These notes report only estimates from a machine-learned model of what the named methods would give, not calculations or measurements. Some random noise has been added.

When a nearest-neighbor Nᵢ–Naᵢ pair in zinc-blende Si₀.₅Ge₀.₅ (ordered alloy) is treated with ML-estimated HSE06 hybrid DFT, the complex binding energy (positive means attraction) for neutral pair from neutral constituents is 1.7 eV.
This section concerns diamond-cubic Ge containing an extra sulfur atom between lattice sites attached to a vacant site bordered by four Be in substitutional positions, whose interstitial binding energy (relative to the existing neutral cluster and a distant neutral interstitial, positive if bound) in ML-estimated HSE06 hybrid DFT is about 6.0 eV.
System: the Al_i defect bound to the Be4V complex in diamond cubic Si (Fd-3m) (remark: all defects neutral); functional: ML-estimated HSE06 hybrid DFT; interstitial-to-cluster binding energy: about 3.0 eV.
In the ML-estimated HSE06 hybrid DFT description of a Fe–Se defect pair (FeSi–SeSi) in Si, the E_bind (neutral defects, > 0 is attractive) is 2.0 eV.
With exchange and correlation described by ML-estimated HSE06 hybrid DFT, the binding energy (positive if they attract) (between neutral defects) for the complex formed by Co at an interstitial site and Ag at an interstitial site in diamond-cubic Ge is about 1.01 eV.
In this work, the trapping energy (energy released when the neutral cluster binds one more neutral interstitial) for fluorine at an interstitial site held at a single Al3V defect in Ge at the ML-estimated HSE06 hybrid DFT level is 3.4 eV.
System: the platinum-copper pair (Pt_i–Cu_Ge) in zinc blende SiGe (compositionally ordered alloy); functional: ML-estimated HSE06 hybrid DFT; binding energy of the complex (positive means attraction) for neutral defects: about 1.59 eV.
